1. Mn (I-43m), dilute Ge solute: ML-r²SCAN heat of solution with respect to the pure elemental solute -0.69 eV
2. Pt, Cu at infinite dilution: ML-r²SCAN heat of solution with respect to the pure elemental solute -0.45 eV